Surrogate-model predictions

At the surrogate r²SCAN+rVV10 level, Fe(110) [Im-3m]/SrPd5(10-10) [P6/mmm] shows an interface separation energy of 3.7 J m⁻².
According to surrogate r²SCAN+rVV10, ScGe(010) [Cmcm]/TmIn3(110) [Pm-3m] has an interface separation energy of 1.61 J m⁻².
According to surrogate r²SCAN+rVV10, Ag3PO4(110) [P-43n]/PbS(110) [Fm-3m] has an interface separation energy of 1.03 J m⁻².
At the surrogate r²SCAN+rVV10 level, Ag(100) [Fm-3m]/MgB2(10-11) [P6/mmm] shows an interface separation energy of 1.98 J m⁻².
At the surrogate r²SCAN+rVV10 level, Au(111) [Fm-3m]/Ta2Si(112) [I4/mcm] shows an interface separation energy of 3.25 J m⁻².
At the surrogate r²SCAN+rVV10 level, Fd-3m LaMg2(111) on I4/mcm Hf2Si(211) shows an interface separation energy of 2.32 J m⁻².
At the surrogate r²SCAN+rVV10 level, Pt2B(10-10) [P63/mmc]/Rh(100) [Fm-3m] shows an interface separation energy of 4.36 J m⁻².
At the surrogate r²SCAN+rVV10 level, the Sr(001)/Cu2O(111) interface (remark: this method failed a lab check: a work of adhesion's change between two substrates) shows a work of interfacial separation per unit area of 2.21 J m⁻².
According to surrogate r²SCAN+rVV10, R-3m CuRhO2(01-12) on Pm-3m KZnF3(110) has an interface separation energy of 1.19 J m⁻².
At the surrogate r²SCAN+rVV10 level, I4/m Ba2CaWO6(001) on R-3m KDyS2(10-14) shows an interface separation energy of 1.2 J m⁻².
At the surrogate r²SCAN+rVV10 level, ScPt3(111) [Pm-3m]/TmAu(110) [Pm-3m] shows an interface separation energy of 3.54 J m⁻².
According to surrogate r²SCAN+rVV10, ThSe(100) [Fm-3m]/ScAl3(111) [Pm-3m] has an interface separation energy of 1.54 J m⁻².
According to surrogate r²SCAN+rVV10, P-3m1 SrZn2P2(0001) on R-3 CrGeTe3(0001) has an interface separation energy of 0.56 J m⁻².
According to surrogate r²SCAN+rVV10, Na(100) [Im-3m]/BaSiO3(001) [P212121] (remark: this method failed a lab check: work of separation) has an interface separation energy of 0.41 J m⁻².
At the surrogate r²SCAN+rVV10 level, In(001) [I4/mmm]/Cu(100) [Fm-3m] shows an interface separation energy of 2.15 J m⁻².
At the surrogate r²SCAN+rVV10 level, TmTl(111) [Pm-3m]/Mo2GaC(0001) [P63/mmc] shows an interface separation energy of 3.23 J m⁻².
At the surrogate r²SCAN+rVV10 level, SrMg2As2(0001) [P-3m1]/CaHCl(001) [P4/nmm] shows an interface separation energy of 0.31 J m⁻².
According to surrogate r²SCAN+rVV10, TaIr3(100) [Pm-3m]/MoS2(0001) [P63/mmc] (remark: this method failed a lab check: work of separation) has an interface separation energy of 1.85 J m⁻².
At the surrogate r²SCAN+rVV10 level, As(0001) [R-3m]/Bi3Se4(0001) [R-3m] shows an interface separation energy of 0.24 J m⁻².
According to surrogate r²SCAN+rVV10, the Sb(0001)/NbO(110) interface (remark: this method has passed no lab check, and failed one on pairs that react) has a work of interfacial separation per unit area of 1.8 J m⁻².
At the surrogate r²SCAN+rVV10 level, NbSi2(0001) [P6222]/Pt2Si(101) [I4/mmm] shows an interface separation energy of 3.46 J m⁻².
According to surrogate r²SCAN+rVV10, Ti3InN(100) [Pm-3m]/Tc(10-10) [P63/mmc] has an interface separation energy of 4.39 J m⁻².
According to surrogate r²SCAN+rVV10, MgB2(10-10) [P6/mmm]/NdPdBi(110) [F-43m] (remark: this method failed a lab check: work of separation) has an interface separation energy of 2.51 J m⁻².
According to surrogate r²SCAN+rVV10, ThN(100) [Fm-3m]/NbPd3(112) [I4/mmm] has an interface separation energy of 2.75 J m⁻².